These calculated values have been blurred a little, so none is exact.

Turning to O on C's site next to interstitial H in 3C-SiC (F-43m), the approximate HSE06 association energy (neutral defects, energy cost of separating the pair) amounts to about 2.89 eV.
Estimated association energy (neutral defects, energy cost of separating the pair) for the Ba–La complex (BaHf–LaHf) in monoclinic HfO$_2$ (remark: the host may rearrange around Ba_Hf–La_Hf(0); the host may rearrange around Ba_Hf(0)) (approximate HSE06): 0.51 eV.
The association energy (neutral defects, energy cost of separating the pair) for the Ge–K complex (Ge$_{Si}$–K$_{i}$) in α-quartz SiO$_2$, according to approximate HSE06, is about 1.72 eV.
As for the B–Zr complex (BAl–ZrAl) in AlN, the association energy (neutral defects, energy cost of separating the pair) with approximate HSE06 comes out at about 0.50 eV.
